Estimates, from a fitted model

# ML-estimated formation enthalpy per atom [eV per atom]; ML-estimated incompressibility [GPa]; ML-estimated volume per atom [Å³]
ordered NiIn0.5Ga0.5: -0.34 130 14.22
Pb3V: 0.11 49 25.1
OI2: -0.15 16 28.6
Pd4Fe: -0.12 180 14.31
Ba(HSe)2: -1.01 19 24.0
YbAu2I9: -0.52 12 40.7
SiNiPbO5: -1.86 130 11.64
Fe2.51Ga0.49O4: -1.75 190 10.46
Co3Cl4: -0.88 28 20.4
K2Tm3Ge9C16: 0.05 78 15.60
EuOF: -3.81 130 13.79
CuIr3: 0.03 280 13.64
CsGd3F10 (P6_3mc): -4.20 65 15.42
AgZr2V3O12: -2.66 90 15.12
Sr2MnGa: -0.19 24 33.3
PdH6SO7 (Pbca): -1.10 23 9.85